Machine-learning estimates for materials that may not exist (not calculations).

Within ML-r²SCAN+rVV10, monoclinic Ba2SrCaS4 (barium strontium calcium sulfide) [P2/m] (temperature: 300 K) is found to have a median speed of heat-carrying phonons of 2.43 km s⁻¹.
hexagonal Dy3Co11B4 (dysprosium cobalt boride) [P6/mmm] was studied in ML-r2SCAN (remark: 4f moments left out), where its ferromagnetic stabilization energy relative to the lowest competing magnetic order equals 9 meV per magnetic atom.
orthorhombic BaAsF5 [Pbcm] was studied in ML-r2SCAN, where its constant-volume specific heat (Cv, 298 K) equals 0.501 J/g·K.
cubic Ag3TaS4 (silver tantalum sulfide) [P-43m] was studied in ML-r²SCAN+rVV10 shifted to the HSE06 gap, where its direct absorption onset at α = 1 μm⁻¹ equals 3.36 eV.
Within ML-r²SCAN with HSE06 band edges, ZrN on Ge(111) (remark: this method failed a lab check) is found to have a barrier height ΦBp of 0.04 eV.
Sr3CaMg8 [R3m] was studied in ML-r2SCAN, where its ε″(633 nm) equals 4.8.
Within ML-r2SCAN, hexagonal TiVAl intermetallic [P6_3/mmc] is found to have an interband contribution to ε2 at 1.25 eV of 30.1.
Within ML-r2SCAN, Cs3Al3Ti4SiO16 [P-42m] is found to have a conduction-band density-of-states effective mass of 8.4 mₑ.
Within ML-r2SCAN, TbCH [Pnma] is found to have an E of 158 GPa.
Within ML-r²SCAN+rVV10, tetragonal CaLaNdSb (calcium lanthanum neodymium antimonide) [P4/nmm] is found to have a solar absorptance αs (opaque) of 50.0 %.
Within ML-r2SCAN, MnPtPdGa [F-43m] is found to have a solar absorptance αs (opaque) of 37.1 %.
C13H8AgBr3Se2O3S2 [P-1] was studied in ML-r²SCAN with spin–orbit coupling, where its valence-band spin-splitting coefficient α equals 0.0000 eV Å.